# ML estimates for possibly hypothetical materials

| Crystal | Method | Remark | Contact angle [degrees] |
|---|---|---|---|
| Co(0001) on Mo-ended MoC(0001) (tungsten carbide structure) | ML-r2SCAN+rVV10 | this method failed a lab check | 23 |
| film of lead(001) on TaN-terminated tantalum nitride (11−21) (ε-TaN structure) | ML-r2SCAN+rVV10 | this method failed a lab check | 0 |
| Ag(111) on ScN(001) (rock salt structure) | ML-r2SCAN+rVV10 | this method failed a lab check | 99 |
| film of copper(001) on potassium tantalate (110) (cubic perovskite type) | ML-r2SCAN+rVV10 | this method failed a lab check | 123 |
| film of silver(001) on lithium phosphate (110) (lithiophosphate type) | ML-r2SCAN+rVV10 | this method failed a lab check | 132 |
| film of tantalum(110) on tantalum nitride (10−10) (tungsten carbide structure) | ML-r2SCAN+rVV10 | this method failed a lab check | 66 |
| film of lead(111) on Sn-terminated calcium stannate (010) (orthorhombic perovskite type) | ML-r2SCAN+rVV10 | this method failed a lab check | 21 |
| Al(001) on BaO(110) (rock salt structure) | ML-r2SCAN+rVV10 | this method failed a lab check | 68 |
| Pb(001) on B-ended Ta2B(001) (CuAl2 structure) | ML-r2SCAN+rVV10 | this method failed a lab check | 0 |
| V(110) on WSi2(101) (molybdenum disilicide structure) | ML-r2SCAN+rVV10 | this method failed a lab check | 52 |
| film of cobalt aluminide (110) on Zr-terminated strontium zirconate (101) (orthorhombic perovskite type) | ML-r2SCAN+rVV10 | this method failed a lab check | 115 |
| film of zinc(0001) on molybdenum mononitride (0001) (δ-MoN type) | ML-r2SCAN+rVV10 | this method failed a lab check | 0 |
| film of cadmium(0001) on Ga-terminated Ti2GaC(0001) (211 MAX type) | ML-r2SCAN+rVV10 | this method failed a lab check | 0 |
| film of lead(001) on germanium dioxide (110) (rutile structure) | ML-r2SCAN+rVV10 | this method failed a lab check | 42 |
| film of CuAu(101) on lanthanum phosphate (010) (monazite type) | ML-r2SCAN+rVV10 | this method failed a lab check | 126 |
| film of gold(001) on Ca-terminated calcium titanate (010) (orthorhombic perovskite type) | ML-r2SCAN+rVV10 | this method failed a lab check | 114 |
| film of cobalt(0001) on Zr-terminated zirconium tin carbide (0001) (211 MAX type) | ML-r2SCAN+rVV10 | this method failed a lab check | 42 |
| film of palladium(111) on B-terminated titanium diboride (0001) (aluminium diboride type) | ML-r2SCAN+rVV10 | this method failed a lab check | 0 |
| film of gold(001) on calcium titanate (100) (orthorhombic perovskite type) | ML-r2SCAN+rVV10 | this method failed a lab check | 117 |
| film of iron(110) on Sr-terminated strontium hafnate (101) (orthorhombic perovskite type) | ML-r2SCAN+rVV10 | this method failed a lab check | 121 |
| film of platinum(001) on tantalum hemicarbide (01−11) (anti-CdI2 type) | ML-r2SCAN+rVV10 | this method failed a lab check | 12 |
| CuZn(110) on ZrC(110) (rock salt structure) | ML-r2SCAN+rVV10 | this method failed a lab check | 6 |
| film of platinum(111) on TaN-terminated ditantalum nitride (11−21) (ε-Fe2N type) | ML-r2SCAN+rVV10 | this method failed a lab check | 0 |
| film of iridium(111) on ditungsten carbide (111) (ζ-Fe2N type) | ML-r2SCAN+rVV10 | this method failed a lab check | 61 |